Within ML-r2SCAN+rVV10, IrAs3 (Cmcm) is found to have an estimated band gap of 0.00 eV.
Pd2TaO6 (#136) was studied in ML-r2SCAN, where its formation energy equals -1.44 eV per atom.